Estimates from a network trained on simulations for real and hypothetical materials:

We ran ML-HSE06 on the (012) surface of Cs12Rb2TlCu3O9 (Pca21) (from the bulk band edges) and found that its E_vac − E_VBM is 2.11 eV.

When K₂Cr₄O₁₃ (P2₁/c, #14) is calculated with ML-r2SCAN, the CBM effective mass is 19.5 m_0.

When ZrPd₇O₁₆ (Immm, #71) is calculated with ML-r2SCAN, the direction-averaged coefficient of linear thermal expansion (CLTE) at 300 K is 4.5 ppm/K.

When YAsS (P3m1, #156) is calculated with ML-r²SCAN+rVV10, the direction-averaged coefficient of linear thermal expansion (CLTE) at 300 K is 10.4 ppm/K.